These calculated values have been blurred a little, so none is exact.

In approximate r2SCAN, the (0/-1) thermodynamic transition level above the valence band edge associated with a complex of Hf on the Al site and Hf on the Al site (Hf_Al–Hf_Al) in wurtzite aluminum nitride is about 3.87 eV.
The value we adopt for the approximate HSE06 metastable (0/-1) thermodynamic transition level above the valence band edge of a complex of Hf on the Al site and Ga on the Al site (Hf_Al–Ga_Al) in corundum (alumina) is about 5.9 eV.
Note that the approximate r2SCAN+rVV10 with HSE06 band edges conduction band discontinuity ΔEc (positive if higher in GaTe) for GaTe on PbI2 is about 1.4 eV.
Applied to C49 ZrSi2(010) on top of tetragonal ZnGeAs2(100) (remark: this method failed a lab check: a barrier's change between two metals on one substrate), approximate r2SCAN+rVV10 with HSE06 band edges gives the n-type barrier height as about 1.0 eV.
In approximate HSE06, the migration barrier along [0 0 1] associated with Mn migration by the interstitial mechanism in HfSiO4 (I41/amd, zircon-type, charge 0, unpaired electrons: 3) is 0.0 eV.
For the valence band discontinuity ΔEv (positive if higher in K0.5Ag0.5TaO3) for K0.5Ag0.5TaO3/Sr0.5Pb0.5SnO3 (substrate: Sr0.5Pb0.5SnO3(001)), the approximate dielectric-dependent hybrid + SOC value is about -0.37 eV.
The approximate r2SCAN prediction for the migration barrier for 3D percolation of diffusion of interstitial S in zincblende gallium arsenide (charge state 0) is 0.57 eV.
Within approximate r2SCAN with HSE06 band edges, the n-type barrier height for the Si(110)/LaIr5 interface (remark: this method failed its lab check) comes to 0.58 eV.
Turning to N on O's site next to interstitial F in bixbyite In2O3 (Ia-3) (remark: N_O–F_i(+1) can rearrange into a lower defect; the host may rearrange around N_O–F_i(+1); N_O–F_i(0) can rearrange into a lower defect; the host may rearrange around N_O–F_i(0); N_O–F_i can rearrange into a lower defect), the approximate r2SCAN (+1/0) thermodynamic transition level above the valence band edge amounts to 0.87 eV.
Checked the approximate r2SCAN+rVV10 with HSE06 band edges n-type barrier height for body-centered cubic Ta(110) on top of α-Zn2SiO4(21-31) (remark: this method failed a lab check: a barrier's change between two metals on one substrate) and got about 0.09 eV.
For V_Cu-mediated Zn_Cu diffusion in fcc copper, the E_form(vacancy) expected from approximate r2SCAN is about 1.47 eV.
The approximate HSE06 value of the metastable (0/-1) thermodynamic transition level below the conduction band edge for a complex of an O vacancy and C on the O site (V_O–C_O) in HZO (HfZrO4) (#7, an ordered alloy) is 1.0 eV.
Approximate r2SCAN+rVV10 with HSE06 band edges puts the n-type barrier height for monolayer MoTe2 on Ti3C2Cl2 (remark: this method failed a lab check: a barrier's change between two contacts, against spectra) at 0.4 eV.
For the crystalline Ti3YN4–amorphous HfO2 interface, interfacial oxygen 7 nm⁻² (remark: a learned potential made the glass), the approximate r2SCAN rigid work of separation is 3.91 J/m^2.
If approximate HSE06 is used for a complex of an interstitial H atom and Na on the Cu site (H_i–Na_Cu) in cuprite cuprous oxide (remark: Na_Cu–H_i(-1) is lower with its parts further apart; the host may rearrange around H_i(-1)), the resulting pair binding energy (Fermi level at the conduction band minimum, isolated defects minus complex) is -0.3 eV.
The approximate HSE06 prediction for the (+3/+1) thermodynamic transition level above the valence band edge of a complex of an O vacancy and F on the O site (V_O–F_O) in hafnium silicate (HfSiO4) (#141) is about 3.5 eV.
Within the approximate HSE06 + SOC approximation, the valence band discontinuity ΔEv (positive if higher in Zn0.3125Cd0.6875Te) for ZnCdTe (Zn fraction 0.3125)/MgSeTe (Te fraction 0.75) (substrate: CdTe(001)) takes the value about 1.0 eV.
For a system consisting of a Σ13(320) GB in Rh with S_i (site 1) + Si_Rh (roomy site) + S_Rh (tight site), the approximate r2SCAN (VASP, on a learned potential's structure, coarse mesh) energy of segregation per defect is about -1.3 eV.
